| Formula | Space group | Case | Theory | E_ads(H) from r2SCAN [eV] |
|---|---|---|---|---|
| tetragonal Ti5 Zn3 | P4/mmm | (001)-oriented surface | ML-DFT (r2SCAN) | -0.94 |